Machine-learning estimates, not calculations

When K in an interstitial position next to a vacancy on the Ga sublattice in cubic GaAs is calculated with ML-predicted HSE06 hybrid DFT, the binding energy E<sub>b</sub> (neutral pair from neutral constituents, energy released on pairing) is 1.84 eV. When F in an interstitial position next to a Ga dopant on a Se site in 2H-WSe<sub>2</sub> (space group P6<sub>3</sub>/mmc, no. 194) is calculated with ML-estimated HSE06 hybrid DFT, the binding energy E<sub>b</sub> (Ga<sub>Se</sub><sup>-</sup> + F<sub>i</sub><sup>-</sup> -> (Ga<sub>Se</sub>–F<sub>i</sub>)<sup>2-</sup>, energy released on pairing) is -0.13 eV. We ran estimated HSE06 hybrid DFT on a Sc dopant on a Si site next to a Cd dopant on a C site in 4H-SiC and found that its binding energy E<sub>b</sub> (E<sub>F</sub> at the VBM, energy released on pairing) is 1.68 eV. When Y on Zn's site next to interstitial F in wurtzite ZnO (space group P63mc) is calculated with ML-HSE06 hybrid DFT, the binding energy E<sub>b</sub> (Y<sub>Zn</sub><sup>+</sup> + F<sub>i</sub><sup>0</sup> -> (Y<sub>Zn</sub>–F<sub>i</sub>)<sup>+</sup>, energy released on pairing) is 0.56 eV. When Ni in an interstitial position next to a Li dopant on a Hf site in baddeleyite-type HfO<sub>2</sub> is calculated with surrogate HSE06 hybrid DFT, the binding energy E<sub>b</sub> (Li<sub>Hf</sub><sup>3-</sup> + Ni<sub>i</sub><sup>+</sup> -> (Li<sub>Hf</sub>–Ni<sub>i</sub>)<sup>2-</sup>, energy released on pairing) is 2.11 eV. When Ga on In's site next to interstitial Fe in bixbyite In2O3 (space group Ia-3) is calculated with ML-estimated HSE06 hybrid DFT, the binding energy E<sub>b</sub> (Ga<sub>In</sub><sup>0</sup> + Fe<sub>i</sub><sup>3+</sup> -> (Ga<sub>In</sub>–Fe<sub>i</sub>)<sup>3+</sup>, energy released on pairing) is 0.51 eV. We ran ML-HSE06 hybrid DFT on Sn on Ga's site next to Ti on Ga's site in wurtzite GaN (space group P63mc) and found that its binding energy E<sub>b</sub> (Sn<sub>Ga</sub><sup>+</sup> + Ti<sub>Ga</sub><sup>0</sup> -> (Sn<sub>Ga</sub>–Ti<sub>Ga</sub>)<sup>+</sup>, energy released on pairing) is 0.05 eV.